We used a machine-learned model to estimate what the named method would give for every value below; these are not calculations or measurements. Some random noise has been added.

Q: What is the ML-predicted HSE06 neutral-interstitial binding energy for the defect in Si (Fd-3m) made by adding the W interstitial to a vacancy decorated with three Te on adjacent substitutional sites? A: 1.4 eV.
ML-predicted r2SCAN puts the work of separation after relaxation for Al3Sc(111) on TiSi2(111) (C49 structure) with O impurities at 9.7e14 cm⁻² trapped beneath the film (remark: not checked against measurements) at 0.5 J/m².
Using ML-predicted r2SCAN, we find that the segregation energy (minimum dopant energy over interface sites minus its energy within the semiconductor) for an extra Ta atom between lattice sites at the interface that Ge(001) forms with alpha-FeSi2 (tetragonal) (remark: an idealized interface) is about -4.0 eV.
What does ML-predicted HSE06 give for the neutral-pair binding energy of the nearest-neighbour pair of interstitial W and La on the Si sublattice in Si (Fd-3m)? 2.3 eV.
The segregation energy per dopant atom for the Zr_i defect sitting between the Er3Si5 (AlB2 type with ordered vacancies) film and the Ge(001) surface (remark: an idealized interface), according to ML-predicted r2SCAN, is about -2.0 eV.
The short answer is that the ML-predicted HSE06 pair dissociation energy (energy needed to split the neutral pair into isolated neutral defects) for the Sn-on-Si substitution as a nearest neighbour of one N atom in an interstitial position in SiGe, ordered as zinc blende (the real alloy is random) is about 0.1 eV.
In this work, the pair binding strength (energy by which the neutral pair lies below its separate neutral constituents) for Nb at a site normally held by Ge and substitutional Sn on the Ge site in adjacent positions in the SiGe, ordered as zinc blende (the real alloy is random) lattice at the ML-predicted HSE06 level is about 0.6 eV.
When the Br-on-N substitution and the Sn-on-Ga substitution side by side in wurtzite GaN is treated with ML-predicted HSE06, the binding energy (drop in energy from two distant neutral defects to one neutral pair) is 0.01 eV.
Method: ML-predicted r2SCAN; property: solute segregation energy (energy with the dopant at its preferred interface site less that with it in the semiconductor); structure: substitutional C on the Si site at the plane of contact between Ti2Pd and Si(110) (remark: an idealized interface); value: -2.2 eV.
Note on the W(110)/LaAlO3(11-20) (rhombohedral perovskite structure) interface with 9.9e14 atoms/cm² of B (remark: not checked against measurements): interfacial work of separation (both surfaces relaxed, impurity retained by the one that binds it more strongly) with ML-predicted r2SCAN is about 1.8 J/m².
In the ML-predicted HSE06 description of an interstitial Li atom trapped by the Se4V complex in Si, the capture energy (drop in energy on adding one neutral interstitial to the neutral cluster) is about 1.0 eV.
The entry for the 1NN complex of Mg occupying one Zr site with Bi at a site normally held by O in monoclinic ZrO2 records the ML-predicted HSE06 binding energy (cost of moving the two defects far apart, all species neutral) as 3.72 eV.
ML-predicted HSE06 trapping energy (energy released when the neutral cluster binds one more neutral interstitial) for a vacant site bordered by one Al in substitutional positions in Si with an extra Ni atom between lattice sites attached: 2.97 eV.
Our ML-predicted r2SCAN estimate of the best-site segregation energy for P substituting for Si sitting between the V2B3 film and the Si(001) surface (remark: an idealized interface) is -1.5 eV.
For a defect pair in zinc-blende GaSb with a single Mo interstitial next to Cr on the Ga sublattice, we find the ML-predicted HSE06 binding energy (cost of moving the two defects far apart, all species neutral) to be about 1.8 eV.
In the ML-predicted HSE06 description of an empty Y lattice site directly beside Cu substituting for Y in bixbyite Y2O3, the pair binding strength (energy by which the neutral pair lies below its separate neutral constituents) is about 0.0 eV.
In the ML-predicted r2SCAN description of Te on a host lattice site at an interface site in the ZrSi/Si(110) stack (remark: an idealized interface), the minimum segregation energy (interface minus semiconductor interior, at the most favourable site) is -1.61 eV.
